Approximate values from a learned model for known or invented materials

crystal & symmetry & method & mean interband ε″ (800–2500 nm) \\
\hline
AlSn & Pnma, orthorhombic & ML-r2SCAN & 54.9 \\
Sr$_{3}$Pt$_{2}$Fe$_{3}$ & Cmcm, orthorhombic & ML-r2SCAN & 26.6 \\
BaLa$_{2}$NiHgRh & F222, orthorhombic & ML-r2SCAN & 32.0 \\
Ge7Ir2RhW & P-3m1 & ML-r2SCAN & 29.4 \\
Ag2GeNd & Pnma & ML-r2SCAN & 24.2 \\
BaAc2As3 & P-3m1 & ML-r²SCAN+rVV10 & 8.0 \\
NdNiSi$_{3}$ & C2/m, monoclinic & ML-r2SCAN & 29.3 \\
VAgWAu$_{6}$ & Amm2, orthorhombic & ML-r2SCAN & 50.2 \\
PdAuZn & Cm, monoclinic & ML-r2SCAN & 26.6 \\
GdInHgRu & P2/m, monoclinic & ML-r2SCAN & 36.2 \\
Y$_{4}$MgZn$_{2}$Cu & R$\bar{3}$m, rhombohedral & ML-r2SCAN & 22.1 \\
TiTaB2 & Pmmm & ML-r2SCAN & 20.2 \\
Ba$_{4}$Ir$_{3}$In & P4/mmm, tetragonal & ML-r2SCAN & 25.7 \\
In10Cu5Au3Se20S2 & I-42m & ML-r2SCAN & 3.7 \\
In$_{5}$PTe$_{5}$ & C2/m, monoclinic & ML-r²SCAN+rVV10 & 13.2 \\
Mg$_{2}$Nb & Pnma, orthorhombic & ML-r2SCAN & 45.5 \\
Ta$_{6}$NiIr$_{5}$ & Immm, orthorhombic & ML-r2SCAN & 24.9 \\
Pd$_{6}$CuZn & C2/m, monoclinic & ML-r2SCAN & 47.1 \\
Ga$_{3}$Cu$_{5}$B$_{3}$Os$_{2}$ & P6$_{3}$/mcm, hexagonal & ML-r2SCAN & 33.2 \\
Cu$_{2}$Ti$_{7}$ & P$\bar{3}$1m, trigonal & ML-r2SCAN & 50.4 \\
Ba$_{3}$Pd$_{4}$In$_{4}$ & Immm, orthorhombic & ML-r2SCAN & 31.9 \\
Be4CN & R-3m & ML-r2SCAN & 0.1 \\
ScTbTe & P$\bar{3}$m1, trigonal & ML-r2SCAN & 22.3 \\
Mo2CoPt & Pmmm & ML-r2SCAN & 60.6 \\